Rough figures, taken from calculations and perturbed at random

{"formula": "Hf0.5Zr0.5O2 in hafnia's polar orthorhombic form, with Hf and Zr in alternate (001) planes", "case": "complex of an interstitial O atom and one F atom in place of a host O atom at nearest-neighbour separation", "xc": "approximate HSE06", "remark": "the host may rearrange around F_O–O_i(+1); F_O–O_i(-1) has rearranged away from the named sites", "thermodynamic charge transition level (+1/-1) from the valence band [eV]": 1.63}
{"formula": "silicon", "case": "1NN complex of the Al_Si substitutional defect with Al on the Si sublattice", "xc": "approximate HSE06", "ε(0/-1) − E_V [eV]": -0.04}
{"formula": "monoclinic ZrO2", "case": "N_O substitutional defect and Sc at a site normally held by Zr side by side", "xc": "approximate HSE06", "location of ε(+1/-2) above the valence band edge [eV]": 2.42}
{"formula": "β-Ga2O3", "case": "Si on Ga's site next to a vacancy of Ga", "xc": "approximate HSE06", "remark": "Si_Ga–v_Ga(+2) can rearrange into a lower defect; the host may rearrange around Si_Ga–v_Ga(+2); the host may rearrange around Si_Ga–v_Ga(+1); Si_Ga–v_Ga can rearrange into a lower defect", "+2/+1 thermodynamic level (from VBM) [eV]": 0.43}
{"formula": "tetragonal GeO2", "case": "N_O substitutional defect paired with substitutional As on the Ge site at nearest-neighbour distance", "xc": "approximate HSE06", "remark": "As_Ge–N_O(+4) has rearranged away from the named sites; As_Ge–N_O(+4) may not be converged", "position of the +4/+1 level above the VBM [eV]": 0.52}
{"formula": "α-Al2O3", "case": "C on Al's site next to Ge on Al's site", "xc": "approximate HSE06", "remark": "C_Al–Ge_Al(-2) has rearranged away from the named sites; the host may rearrange around C_Al–Ge_Al(-2); C_Al–Ge_Al(-3) has rearranged away from the named sites; the host may rearrange around C_Al–Ge_Al(-3)", "position of the -2/-3 level above the VBM [eV]": 6.24}
{"formula": "monoclinic HfO2", "sg": "P21/c", "case": "nearest-neighbor pair of a Nb atom occupying a Hf site and Lu on the Hf site", "xc": "approximate HSE06", "+1/0 level, VBM-referenced [eV]": 0.56}
{"formula": "diamond", "case": "nearest-neighbour pair of substitutional Ge on the C site and the B_C substitutional defect", "xc": "approximate HSE06", "location of ε(0/-1) above the valence band edge [eV]": 1.68}
{"formula": "zinc-blende ZnS", "case": "Ag_Zn-V_Zn complex", "xc": "approximate HSE06", "remark": "Ag_Zn–v_Zn(+1) can rearrange into a lower defect; the host may rearrange around Ag_Zn–v_Zn(+1); the host may rearrange around Ag_Zn–v_Zn(0); Ag_Zn–v_Zn can rearrange into a lower defect", "+1/0 ionization level above the VBM [eV]": 0.41}
{"formula": "wurtzite ZnO", "sg": "P63mc", "case": "N on O's site next to interstitial H", "xc": "approximate HSE06", "E(+1/0) − E_VBM [eV]": 0.79}
{"formula": "tetragonal SrTiO3", "sg": "I4/mcm", "case": "single F atom replacing O adjacent to a single Sr vacancy", "xc": "approximate HSE06", "remark": "sensitive to the host's soft mode; the perfect host can distort, which the reference lacks; the host may rearrange around F_O–v_Sr(+2); a lower state of F_O–v_Sr(+2) may be missing", "+2/-1 level, VBM-referenced [eV]": 1.13}
{"formula": "4H-SiC", "case": "Si on C's site next to interstitial C", "xc": "approximate HSE06", "remark": "at or just beyond a band edge in HSE06", "transition level for 0/-2 relative to the VBM [eV]": 3.1}
{"formula": "zinc-blende GaP", "sg": "F-43m", "case": "Te occupying one P site immediately neighbouring one Si atom in place of a host Ga atom", "xc": "approximate HSE06", "transition level for +2/0 relative to the VBM [eV]": 1.3}
{"formula": "bulk 2H-WS2", "case": "nearest-neighbor pair of a H_i interstitial and a V_S vacancy", "xc": "approximate HSE06", "0/-1 level, VBM-referenced [eV]": 0.71}
{"formula": "wurtzite AlN", "case": "B on Al's site next to Ga on Al's site", "xc": "approximate HSE06", "+1/0 level relative to the VBM [eV]": -0.07}
{"formula": "cubic Sc2O3", "case": "vacant O site and N on the O sublattice side by side", "xc": "approximate HSE06", "remark": "N_O–v_O(+6) may not be converged", "transition level above valence band (+6/+4) [eV]": 0.22}
{"formula": "rutile SnO2", "case": "complex of a N atom occupying an O site and Sb in place of one Sn atom", "xc": "approximate HSE06", "E(+1/0) − E_VBM [eV]": 1.48}
{"formula": "anatase TiO2", "sg": "I41/amd", "case": "Al on the Ti site paired with an Y_Ti substitution", "xc": "approximate HSE06", "remark": "the host may rearrange around Al_Ti–Y_Ti(+1); a lower state of Al_Ti–Y_Ti(+1) may be missing", "thermodynamic +1/0 level above the valence band [eV]": 1.01}
{"formula": "zinc-blende GaAs", "case": "B on Ga's site next to Cu on Ga's site", "xc": "approximate HSE06", "transition level for -1/-2 relative to the VBM [eV]": 0.52}
{"formula": "β-Si3N4", "case": "vacancy left by a missing Si atom and interstitial O on neighbouring sites", "xc": "approximate HSE06", "remark": "v_Si–O_i(+2) can rearrange into a lower defect; v_Si–O_i(0) can rearrange into a lower defect; v_Si–O_i can rearrange into a lower defect", "+2/0 level relative to the VBM [eV]": 0.5}
{"formula": "wurtzite GaN", "case": "P_N-V_N pair", "xc": "approximate HSE06", "0/-1 thermodynamic level (from VBM) [eV]": 2.54}
{"formula": "α-quartz SiO2", "case": "S on O's site next to Zr on Si's site", "xc": "approximate HSE06", "remark": "some electrons of S_O–Zr_Si(-2) may be the host's own", "-1/-2 ionization level above the VBM [eV]": 7.27}
{"formula": "bixbyite Y2O3", "case": "H interstitial beside a V_Y vacancy", "xc": "approximate HSE06", "remark": "the host may rearrange around v_Y–H_i(+1)", "transition level above valence band (+1/-2) [eV]": 1.79}
{"formula": "MgO", "sg": "Fm-3m", "case": "complex of a boron atom occupying a magnesium site and fluorine at an oxygen site", "xc": "approximate HSE06", "remark": "B_Mg–F_O can rearrange into a lower defect", "transition level above valence band (+1/0) [eV]": 5.19}